MgTiNb intermetallic [P4/nmm] was studied in ML-r2SCAN meta-GGA, where its plasma frequency equals 3.6 eV. Within ML-r2SCAN meta-GGA, Sc3GaSi12Ni17Ir3 [P4/mmm] is found to have a plasma frequency of 3.0 eV.